Crystal & Theory & Remark & ΦBn [eV] \\
\hline
Pm-3m Ni3Si(110) on Pnma SrH2(100) & ML-r²SCAN+rVV10 with HSE06 band edges & this method failed a lab check & 1.6 \\
fcc aluminum (100)/orthorhombic scandium aluminate (100) stack & ML-r²SCAN+rVV10 with HSE06 band edges & this method failed a lab check & 1.9 \\
Cmcm ThSi(010) on P4/nmm WO3(001) & ML-r²SCAN+rVV10 with HSE06 band edges & this method failed a lab check & -0.9 \\
P21/c MoO2(100) on I-42d AgGaS2(101) & ML-r²SCAN+rVV10 with HSE06 band edges & this method failed a lab check & 1.0 \\
hexagonal PtSn (101̄0)/zinc-blende aluminum antimonide (110) stack & ML-r²SCAN+rVV10 with HSE06 band edges & this method failed a lab check & 1.1 \\
bcc sodium (110)/enargite-type copper selenophosphate (110) stack & ML-r²SCAN+rVV10 with HSE06 band edges & this method failed a lab check & 0.2 \\
orthorhombic Ag₃Sn (001)/perovskite yttrium scandate (001) stack & ML-r²SCAN+rVV10 with HSE06 band edges & this method failed a lab check & 3.4 \\
P42/mnm RuO2(101) on Fm-3m SrTe(100) & ML-r²SCAN+rVV10 with HSE06 band edges & this method failed a lab check & 1.7 \\
monoclinic niobium diarsenide (001)/cubic cadmium sulfide (110) stack & ML-r²SCAN+rVV10 with HSE06 band edges & this method failed a lab check & 0.2 \\
I41md NbP(001) on P4/mbm KAlF4(001) & ML-r²SCAN+rVV10 with HSE06 band edges & this method failed a lab check & 4.4 \\
cubic FeCo (110)/cubic aluminum arsenide (110) stack, lattice match 2 & ML-r²SCAN+rVV10 with HSE06 band edges & this method failed a lab check & 0.6 \\
Fm-3m TaC(100) on Fd-3m Lu2Ti2O7(110) & ML-r²SCAN+rVV10 with HSE06 band edges & this method failed a lab check & 0.5 \\
Fm-3m Ca(100) on F-43m ZnTe(100) & ML-r²SCAN+rVV10 with HSE06 band edges & this method failed a lab check & 0.8 \\
fcc copper (100)/trigonal SrMg₂Sb₂ (0001) stack & ML-r²SCAN+rVV10 with HSE06 band edges & this method failed a lab check & 0.4 \\
tetragonal Ti₅Te₄ (110)/orthorhombic InGaN₂ (100) [wurtzite (11-20)] stack & ML-r²SCAN+rVV10 with HSE06 band edges & this method failed a lab check & 0.0 \\
hexagonal titanium (101̄0)/triclinic calcium pyrovanadate (101) stack & ML-r²SCAN+rVV10 with HSE06 band edges & this method failed a lab check & 0.6 \\
C2/m CuAl(001) on F-43m InAs(110) & ML-r²SCAN+rVV10 with HSE06 band edges & this method failed a lab check & -0.3 \\
bcc molybdenum (100)/cubic calcium telluride (100) stack & ML-r²SCAN+rVV10 with HSE06 band edges & this method failed a lab check & 0.3 \\
cubic nickel monoaluminide (110)/cuprite cuprous oxide (110) stack & ML-r²SCAN+rVV10 with HSE06 band edges & this method failed a lab check & 0.9 \\
fcc platinum (110)/vacancy-ordered double perovskite cesium zirconium chloride (110) stack & ML-r²SCAN+rVV10 with HSE06 band edges & this method failed a lab check & 1.2 \\
tetragonal MnIr (110)/rhombohedral bismuth selenide (0001) stack & ML-r²SCAN+rVV10 with HSE06 band edges & this method failed a lab check & -0.6 \\
rhombohedral antimony (0001)/tetragonal magnesium fluoride (100) stack & ML-r²SCAN+rVV10 with HSE06 band edges & this method failed a lab check & 2.5 \\
Pnnm NiSb2(010) on C2/c YNbO4(010) & ML-r²SCAN+rVV10 with HSE06 band edges & this method failed a lab check & 1.4 \\
WC-type molybdenum phosphide (0001)/orthorhombic silver thioarsenate (010) stack & ML-r²SCAN+rVV10 with HSE06 band edges & this method failed a lab check & 0.8 \\
rhombohedral antimony (0001)/orthorhombic strontium pyrotantalate (010) stack & ML-r²SCAN+rVV10 with HSE06 band edges & this method failed a lab check & 1.2 \\
tetragonal tin (101)/layered lithium niobite (0001) stack & ML-r²SCAN+rVV10 with HSE06 band edges & this method failed a lab check & 2.2 \\
Im-3m V(110) on I41/a CaWO4(001) & ML-r²SCAN+rVV10 with HSE06 band edges & this method failed a lab check & 0.9 \\
Fm-3m Ag(100) on Immm RbO(011) & ML-r²SCAN+rVV10 with HSE06 band edges & this method failed a lab check & 2.7 \\
Fm-3m Ag(111) on P42/mnm MgSb2O6(001) & ML-r²SCAN+rVV10 with HSE06 band edges & this method failed a lab check & 1.0 \\
tetragonal Hf₃Si₂ (100)/silica (001) [P4₁2₁2] stack & ML-r²SCAN+rVV10 with HSE06 band edges & this method failed a lab check & 2.7 \\
C40 tantalum digermanide (101̄0)/cubic strontium oxide (100) stack, lattice match 2 & ML-r²SCAN+rVV10 with HSE06 band edges & this method failed a lab check & 1.1 \\
hcp erbium (101̄0)/monoclinic lutetium niobate (110) stack & ML-r²SCAN+rVV10 with HSE06 band edges & this method failed a lab check; 4f levels left out & 0.6 \\